Q: What does ML-r2SCAN+U give for monoclinic O6 Pb2 Ti1 W1 (space group P21/c)?
A: The conduction-band effective mass is 0.81 m_0.

Task: estimate the ML-r2SCAN+rVV10 result for triclinic Cr7 F12 Mn1 O8 Ru2 (space group P-1).
Answer: conduction-band effective mass 9.9 m_0

Task: estimate the ML-r2SCAN+rVV10 result for rhombohedral Au1 Bi1 S2 (space group R-3m).
Answer: conduction-band effective mass 0.28 m_0

Q: What does ML-r2SCAN meta-GGA give for Cs2NaNpS4 (space group P2/m)?
A: The conduction-band effective mass is 6.5 m_0.